ML estimates for materials that may not exist.

orthorhombic B$_3$N$_3$H$_3$Cl$_3$ (space group Pnma) by ML-r²SCAN+rVV10 => effective mass (holes) 3.04 mₑ
monoclinic C$_6$H$_9$Cl$_3$O$_3$ (space group P2$_1$) by ML-r²SCAN+rVV10 => effective mass (holes) 6.8 mₑ
tetragonal HgZn(SCN)$_4$ (space group I$\bar{4}$) by ML-r2SCAN meta-GGA => effective mass (holes) 7.3 mₑ
triclinic C$_{16}$H$_{34}$N$_6$O$_4$Te$_2$ (space group P$\bar{1}$) by ML-r²SCAN+rVV10 => effective mass (holes) 6.3 mₑ